Estimated by a model fitted to DFT

Zn on Hf's site next to interstitial K in HfZrO4 (Pc) (an ordered alloy) was studied in ML-HSE (remark: shallow levels aren't counted), where its transition level above valence band (+1/0) equals 0.93 eV.
Alᵢ migration in tetragonal strontium titanate (I4/mcm, No. 140) (q=+3) was studied in ML-estimated HSE, where its migration barrier equals 0.84 eV.
Within surrogate HSE, the Nb–Se complex (Nb_Sc–Se_O) in bixbyite scandium oxide is found to have a binding energy (positive if they attract) (between neutral defects) of 0.63 eV.
Within ML-HSE, Ga on N's site next to a vacancy of Si in β-Si3N4 (P63/m) is found to have a binding energy (positive if they attract) (between neutral defects) of 7.92 eV.